Estimated by a model fitted to DFT

| crystal | symmetry | case | theory | remark | result |
|---|---|---|---|---|---|
| cubic InP | F-43m | P vacancy as a nearest neighbour of W at a site normally held by In | ML-predicted HSE06 | shallow levels aren't counted | +2/+1 charge-state transition energy above the VBM 0.79 eV |
| alpha-quartz SiO2 | - | Te on O's site next to Y on Si's site | ML-HSE06 | shallow levels aren't counted | energy of the +1/0 transition above the valence band top 2.82 eV |
| bixbyite In2O3 | Ia-3 | Si on O's site next to interstitial Be | ML-HSE06 | shallow levels aren't counted | +4/+2 level relative to the VBM 1.43 eV |
| monoclinic ZrO2 | P21/c | one Ca atom in place of a host Zr atom and a single Te atom replacing O side by side | ML-HSE06 | - | binding energy associated with Ca_Zr(-2) + Te_O(0) → Ca_Zr–Te_O(-2) 0.53 eV |
| diamond-cubic Ge | - | Ga in place of one Ge atom next to Nb substituting for Ge | surrogate HSE06 | - | binding energy, neutral complex from neutral partners 1.24 eV |
| zinc-blende BAs | - | nearest-neighbor pair of substitutional silicon on the arsenic sublattice and selenium on the arsenic site | ML-predicted HSE06 | - | binding energy (positive if they attract) (between neutral defects) 2.26 eV |
| wurtzite GaN | P63mc | complex of Br replacing a N atom and C replacing a Ga atom | ML-HSE06 | - | binding energy at E_F = mid-gap 0.36 eV |
| fluorite CeO2 | - | Al in place of one Ce atom paired with Sc at a Ce site | ML-predicted HSE06 | - | binding energy of the complex formed via Al_Ce(+1) + Sc_Ce(0) → Al_Ce–Sc_Ce(+1) 1.08 eV |
| zinc-blende GaAs | - | nearest-neighbour pair of the Y_Ga substitutional defect and the S-on-As substitution | ML-estimated HSE06 | - | binding energy (attraction positive) for S_As(+1) + Y_Ga(0) → S_As–Y_Ga(+1) 0.33 eV |
| rhombohedral LaAlO3 | - | one Zr atom in place of a host La atom with one W atom in place of a host La atom as its nearest neighbour | ML-predicted HSE06 | - | energy gain upon W_La(+2) + Zr_La(+1) → W_La–Zr_La(+3) 0.07 eV |
| periclase (MgO) | - | Hf-on-Mg substitution and an interstitial H atom on neighbouring sites | surrogate HSE06 | - | fixed-charge binding energy for Hf_Mg(+2) + H_i(+1) → Hf_Mg–H_i(+3) -0.85 eV |
| Ga2O3 | C2/m | Ta on interstitial sites [+2], β-phase | ML-predicted r2SCAN | - | diffusion barrier 1.11 eV |
| GaP | F-43m | Ni interstitial [+1], zinc-blende | estimated r2SCAN | - | kinetic barrier to long-range diffusion 0.38 eV |
| SiGe, ordered as zinc blende (the real alloy is random) | - | As on Ge's site next to Bi on Si's site | surrogate HSE06 | shallow levels aren't counted | +2/0 transition level relative to the CBM (downward) 0.6 eV |
| hexagonal La2O3 | P-3m1 | Br on O's site next to Sr on La's site | estimated HSE06 | shallow levels aren't counted | +2/0 charge-state transition energy above the VBM 0.72 eV |
| zinc-blende CdTe | F-43m | Mg on the Cd site beside Fe in place of one Cd atom | ML-estimated HSE06 | - | binding energy, neutral complex from neutral partners 0.08 eV |
| wurtzite AlN | - | Zr_Al substitutional defect with a single Fe atom replacing Al as its nearest neighbour | ML-estimated HSE06 | - | fixed-charge binding energy (q = -2) 0.38 eV |
| rutile TiO2 | - | N on O's site next to interstitial C | ML-estimated HSE06 | - | binding energy (positive if they attract) (N_O(+4) + C_i(+4) → N_O–C_i(+8)) -0.43 eV |
| monoclinic HfO2 | P21/c | nearest-neighbor pair of a N atom at an interstitial site and a N interstitial | surrogate HSE06 | - | binding energy (positive if they attract) (N_i(+1) + N_i(+1) → N_i–N_i(+2)) 1.54 eV |
| 4H-SiC | P63mc | chlorine interstitial beside a vacant carbon site | ML-HSE06 | shallow levels aren't counted | position of the +3/+2 level above the VBM 0.55 eV |
| ZnS | - | Re in interstitial configuration with charge +2, zinc-blende | estimated r2SCAN | - | migration enthalpy 1.12 eV |
| diamond | - | N on C's site next to Si on C's site | ML-HSE06 | shallow levels aren't counted | position of the 0/-1 level above the VBM 4.3 eV |
| theta-Al2O3 | C2/m | Sr in place of one Al atom next to a Co_i interstitial | ML-predicted HSE06 | shallow levels aren't counted | +1/0 thermodynamic level (from VBM) 3.02 eV |
| MoS2 | P63/mmc | Ru migration by the interstitial mechanism, bulk 2H, charge 0 | ML-HSE06 | - | migration barrier 1.35 eV |
| beta-Si3N4 | - | Be_Si-Mg_Si pair | estimated HSE06 | - | binding energy (positive if they attract) (Be_Si(0) + Mg_Si(0) + h⁺ → Be_Si–Mg_Si(+1)) 1.51 eV |
| wurtzite ZnO | - | Be interstitial in the first coordination shell of one Li atom in an interstitial position | estimated HSE06 | - | binding energy of the complex formed via Be_i(+2) + Li_i(+1) + 2 e⁻ → Be_i–Li_i(+1) -0.48 eV |
| litharge-type SnO | - | nearest-neighbor pair of In at a Sn site and Cd at a Sn site | surrogate HSE06 | - | binding energy in the neutral charge state 0.19 eV |
| rutile SnO2 | - | Ge on Sn's site next to In on Sn's site | ML-predicted HSE06 | - | E_B (neutral) 0.4 eV |
| c-Si | - | substitutional Bi complexed with vanadium in an interstitial position | ML-estimated DFT-HSE06 | - | binding energy (positive if they attract) (between neutral defects) 0.55 eV |
| sinoite (Si2N2O) | - | complex of substitutional arsenic on the silicon sublattice and carbon at a silicon site | estimated HSE06 | shallow levels aren't counted | location of ε(+1/-1) above the valence band edge 3.58 eV |
| wurtzite BeO | - | Te substituting for O as a nearest neighbour of the Fe interstitial | surrogate HSE06 | - | energy lowering upon pairing, Te_O(0) + Fe_i(+2) → Te_O–Fe_i(+2) 0.99 eV |
| zircon-type HfSiO4 | - | Ti-on-Si substitution and interstitial C on neighbouring sites | ML-estimated HSE06 | - | association energy for Ti_Si(0) + C_i(+1) → Ti_Si–C_i(+1) 0.62 eV |